Surrogate-model predictions for possibly hypothetical materials (not calculations):

Formula & Space group & Theory & Spin-orbit-corrected formation energy per atom [eV per atom] \\
\hline
Cu₄VTeO₆ & C2 & ML-r2SCAN+U & -1.12 \\
TeSr₂CaPt & P4/mmm & ML-r2SCAN meta-GGA & -1.08 \\
Ho₅Au₂ & C2/c & ML-r2SCAN meta-GGA & -0.60 \\
Li2PdSn & F-43m & ML-r2SCAN meta-GGA & -0.58 \\